These calculated values have been blurred a little, so none is exact

Q: What does approximate DFT-r2SCAN give for interstitial C (C_i) diffusion in corundum aluminium oxide (space group R-3c) (q=-2)?
A: The migration barrier (in all three dimensions) is 1.61 eV.